Crystal & Symmetry & Functional & Remark & Result \\
\hline
Be2 Ge2 Hf1 In4 N10 & P-1 & ML-r2SCAN & - & estimated least direct gap 1.38 eV \\
Sc12Cu2NiRh9 & P63mc & ML-r2SCAN & - & elastic constant (C44) 48.5 GPa \\
Ho1 O4 Sb1 & P2/c & ML-r2SCAN & 4f levels left out & estimated least direct gap slope with log volume -6.61 eV \\
Li12Sb3Te12AsS4 & C2/c & ML-r2SCAN & - & distance to the next conduction band 0.25 eV \\
Au1 Co2 La5 & I4/mcm & ML-r2SCAN & - & interband ε2 (2 eV) 22.1 \\
Cu1 Ge1 O6 Tl2 & P21/c & ML-r2SCAN & - & interband ε2 (1 eV) 2.56 \\
C14H20CoSi2 & P21 & ML-r2SCAN+rVV10 & - & distance to the next conduction band of its spin 0.06 eV \\
Au8 Ca1 Ge8 Mg3 & F-43m & ML-r2SCAN & - & longitudinal sound speed 3.46 km/s \\